Machine-learning estimates, not calculations

Task: estimate the estimated r2SCAN+rVV10 result for Re(0001) on V-ended SrVO3(001) (cubic perovskite structure) (remark: this method has passed no lab check, and failed one on pairs that react).
Answer: work of separation (WoS) 2 J m-2

Task: estimate the estimated r2SCAN+rVV10 result for I4/mmm Gd2BiO2(001) on C2/m As2Te3(001) (remark: this method failed a lab check: work of separation).
Answer: work of interfacial separation 2.2 J m-2